* As2Te2O9 [Cc]: ML-r²SCAN maximum longitudinal piezoelectric voltage coefficient 50 mV m/N